Estimated by a model fitted to DFT

3C-silicon carbide (#216), (Mn_Si–Pt_Si) defect complex / ML-predicted HSE06 / binding energy (positive if they attract) (Mn_Si(-1) + Pt_Si(-1) → Mn_Si–Pt_Si(-2)) 0.15 eV
gallium(III) arsenide, (F_As–V_Ga) defect complex / ML-HSE06 / binding energy (positive if they attract) (F_As(+2) + v_Ga(-2) → F_As–v_Ga(0)) 2.52 eV
tungstenite (tungsten disulphide) (#194), (Al_W–Be_i) defect complex / ML-estimated HSE06 / binding energy (positive if they attract) (Al_W(-2) + Be_i(+2) → Al_W–Be_i(0)) 2.37 eV
corundum (aluminium oxide), (Ca_Al–Se_O) defect complex / ML-estimated HSE06 (remark: shallow levels aren't counted) / transition level above valence band (+1/0) 2.04 eV
hafnium orthosilicate (#141), (Mo_Hf–K_i) defect complex / estimated HSE06 / binding energy (positive if they attract) (Mo_Hf(-1) + K_i(-1) → Mo_Hf–K_i(-2)) 1.7 eV
fluorite-type nickel disilicide, vacancy-assisted diffusion of substitutional C on Si sites / ML-predicted r2SCAN / migration barrier 1.63 eV
BN (F-43m), As on N's site next to interstitial Li / ML-predicted HSE06 / binding energy (positive if they attract) (As_N(0) + Li_i(+1) → As_N–Li_i(+1)) 0.21 eV
diamond cubic Si (Fd-3m), interstitial Na next to interstitial Na / ML-HSE06 (remark: shallow levels aren't counted) / transition level above valence band (+2/0) 0.98 eV
wurtzite ZnO (P63mc), Ta on Zn's site next to interstitial H / ML-HSE06 / binding energy (positive if they attract) (between neutral defects) -0.3 eV
bixbyite yttrium(III) oxide, vacancy-assisted diffusion of substitutional Se on O sites, charge state -2 / ML-predicted r2SCAN / migration barrier 3.09 eV
monoclinic hafnium dioxide (#14), (Fe_Hf–Sc_Hf) defect complex / ML-HSE06 (remark: shallow levels aren't counted) / transition level above valence band (-2/-3) 3.63 eV
zinc-blende boron arsenide, vacancy-assisted diffusion of substitutional La on B sites, charge state +3 / ML-r2SCAN / migration barrier 4.07 eV
gallium(III) nitride, (P_Ga–N_i) defect complex / ML-predicted HSE06 (remark: shallow levels aren't counted) / transition level below conduction band (+2/+1) 2.33 eV
rutile SnO2 (P42/mnm), Be on Sn's site next to Be on Sn's site / estimated HSE06 / binding energy (positive if they attract) (Be_Sn(-1) + Be_Sn(-1) → Be_Sn–Be_Sn(-2)) 0.87 eV
hexagonal lanthanum(III) oxide, (Ga_O–Ge_La) defect complex / surrogate HSE06 / binding energy (positive if they attract) (Ga_O(-1) + Ge_La(+1) → Ga_O–Ge_La(0)) 2.17 eV
gallium antimonide, (Sc_Ga–C_i) defect complex / estimated HSE06 / binding energy (positive if they attract) (Sc_Ga(0) + C_i(0) → Sc_Ga–C_i(0)) 0.4 eV
zinc-blende ZnSe (F-43m), Ge on Zn's site next to Sc on Zn's site / estimated HSE06 / binding energy (positive if they attract) (Ge_Zn(0) + Sc_Zn(+1) → Ge_Zn–Sc_Zn(+1)) 0.21 eV
ordered Hf0.5Zr0.5O2 (#7), (Ca_Zr–Mg_Zr) defect complex, chemically ordered alloy / ML-predicted HSE06 (remark: shallow levels aren't counted) / transition level above valence band (-2/-4) 1.84 eV
CuAu-I ordered In0.5Ga0.5As (#115), (C_In–Ti_In) defect complex, chemically ordered alloy / ML-HSE06 / binding energy (positive if they attract) (Fermi level at the conduction band's bottom) -0.19 eV
zirconium orthosilicate (#141), (Re_Zr–F_i) defect complex / ML-HSE06 / binding energy (positive if they attract) (between neutral defects) 3.14 eV
cubic indium sesquioxide, (C_In–F_O) defect complex / ML-estimated HSE06 / binding energy (positive if they attract) (C_In(+1) + F_O(+1) → C_In–F_O(+2)) 0.7 eV
ZnTe (F-43m), vanadium migration by the interstitial mechanism, zinc-blende, charge +1 / ML-estimated r2SCAN / migration barrier 0.6 eV
zinc-blende GaP (F-43m), La on Ga's site next to a vacancy of P / estimated HSE06 (remark: shallow levels aren't counted) / transition level above valence band (+3/+1) 0.11 eV
bulk 2H-tungsten diselenide, Cr_i migration, charge state +1 / surrogate r2SCAN / migration barrier 0.94 eV